formula & space group & method & result \\
\hline
tetragonal WTiHf4 & P4/mmm & ML-r²SCAN & predicted band gap with spin-orbit coupling 0.00 eV \\
monoclinic Y4AuAsSe2 & P2/m & ML-r2SCAN+rVV10 & lowest plasmon 15.0 eV \\